# A fitted model's guesses for real and hypothetical materials (not first-principles results)

Formula & Space group & Functional & Remark & Result \\
\hline
monoclinic Ca3LaGa2 & C2/c & ML-r2SCAN & - & K_0 32.9 GPa \\
AlAs0.3125Sb0.6875/Hg0.5625Zn0.25Mg0.1875S on In0.875Ga0.125As(001) & - & ML-HSE06+SOC & this method failed a lab check & conduction band offset of the second layer with respect to the first layer -1.22 eV \\